- ZnMgSe (75% Zn)–CdMgS (12.5% Cd) heterointerface, coherently strained to (110)-oriented Ge: ML-HSE06 + spin-orbit coupling (remark: this method failed a lab check) valence band offset ΔEv (positive if lower in Cd0.125Mg0.875S) 1.26 eV
- trigonal ZrTi2N4 (No. 150), substitutional sulfur on the nitrogen site (SN): ML-HSE06 (remark: further charges may be stable) (+1/0) charge transition level above the VBM 1.27 eV
- cubic scandium antimonide (100) on hexagonal gallium nitride (0001)A: ML-r2SCAN+rVV10 with HSE06 band edges (remark: this method failed a lab check) n-type barrier height 0.88 eV
- SrCoO2 (Pca21), (010) surface: ML-r2SCAN surface formation energy 0.83 J m⁻²
- In0.1875Ga0.8125As0.1875P0.8125–Zn0.5Cd0.5S0.25Se0.75 heterointerface, coherently strained to (001)-oriented Ge: ML-HSE06 + spin-orbit coupling (remark: this method failed a lab check) valence band offset ΔEv (positive if lower in Zn0.5Cd0.5S0.25Se0.75) 0.60 eV
- rhombohedral NaBrO3 (No. 167), at 300 K: ML-r2SCAN isotopically pure lattice thermal conductivity 1.63 W m-1 K-1
- orthorhombic Ca14ZnMnO16 (No. 47): ML-HSE06 predicted E_gap 3.70 eV
- film of Ta2Ni on zinc oxide (000-1): ML-r2SCAN interface energy -1.81 J m⁻²
- hexagonal Tb3Ta8NbC8 (No. 187): ML-r2SCAN formation enthalpy -0.65 eV atom⁻¹
- In0.5Ga0.5As/Cd0.375Mg0.625Se on InP(001): ML-HSE06 + spin-orbit coupling (remark: this method failed a lab check) conduction band offset ΔEc (positive if lower in In0.5Ga0.5As) 0.57 eV
- HfTiAl6O12 (P1): ML-HSE06 high-frequency dielectric constant 3.66
- tetragonal MgGeN2 (No. 115): ML-r2SCAN shear modulus 90 GPa
- potassium niobate–lanthanum indate heterointerface, coherently strained to (001)-oriented PrScO3: an ML model of a dielectric-dependent hybrid + spin-orbit coupling (remark: this method failed a lab check) valence band offset ΔEv (positive if lower in LaInO3) 0.04 eV
- monoclinic Zn2In2GaAs3Te2 (No. 5): ML-r2SCAN+rVV10 formation enthalpy -0.42 eV atom⁻¹
- La7YSn16Pt4Rh12 (R3m): ML-r2SCAN Drude plasma energy ħΩ_p 2.97 eV
- rhombohedral Ca3SF3 (No. 148), at 300 K: ML-r2SCAN isotopically pure lattice thermal conductivity 4.8 W m-1 K-1
- hexagonal V9Ni2PdAu3 (No. 191): ML-r2SCAN compression modulus 162 GPa
- tetragonal Ba2YBiO6 (No. 129): ML-r2SCAN predicted E_gap 2.54 eV
- orthorhombic Rb2Ti6CrO12 (No. 63): ML-HSE06, on the structure from r2SCAN+U high-frequency dielectric constant 4.97
- KTiTaO5 (Pnma): ML-r2SCAN formation enthalpy -3.07 eV atom⁻¹
- ζ-Fe2N-type ditungsten carbide (101) on CuCrTe2 (110) (I-42d): ML-r2SCAN+rVV10 with HSE06 band edges (remark: this method failed a lab check) n-type barrier height 0.52 eV
- tetragonal ZrVGa (No. 129): ML-r2SCAN shear modulus 59 GPa
- R-3m Bi(01-12) on P63/mmc Al5C3N(0001): ML-r2SCAN+rVV10 with HSE06 band edges (remark: this method failed a lab check) n-type barrier height 1.16 eV
- monoclinic ZrTa5C5 (No. 12), one tantalum and one carbon atom with their lattice sites swapped, charge: 0: ML-r2SCAN site-exchange energy for two neighboring atoms 8.97 eV
- Ag2Ga2SeS3 (C2), Si on Ga's site, in the growth that favours it most: ML-r2SCAN with HSE06 band edges (remark: further charges may be stable) defect formation energy with EF halfway between the VBM and CBM 0.42 eV
- indium (101)/Ca-terminated calcium titanate (010): ML-r2SCAN+rVV10 with HSE06 band edges n-type barrier height 0.70 eV
- tetragonal lead titanate (100)/rhombohedral alumina (01-12) heterointerface: ML-r2SCAN+rVV10 with HSE06 band edges valence band offset ΔEv (positive if lower in Al2O3) 1.20 eV
- rhombohedral TiF2 (No. 160): ML-r2SCAN+U+rVV10 predicted E_gap 1.35 eV
- CuH5PdC10N7 (Cmcm): ML-r2SCAN+rVV10 hole effective mass 8.4 m_0
- cubic Ag3Ni2V3P6 (No. 217), (1 0 0) slab: ML-r2SCAN IP 4.84 eV
- amorphous Dy0.9P0.1O1.6 in contact with gallium nitride: ML-r2SCAN with hybrid band edges (remark: a learned potential made the glass; this method failed a lab check; 4f levels left out) conduction band offset ΔEc (positive if lower in GaN) 1.77 eV
- trigonal Rb2Zr(PO4)2 (No. 147): ML-r2SCAN shear modulus 22.0 GPa